β-Al1.5Ga0.5O3/β-Al0.5In0.25Ga1.25O3 on β-Ga2O3(010) by an ML model of a dielectric-dependent hybrid with spin–orbit coupling (remark: this method failed a lab check) -> valence-band offset (first layer minus the second layer) -0.22 eV
rhombohedral Cr3V3Ge2 (R32) by ML-r²SCAN -> formation energy -0.21 eV/atom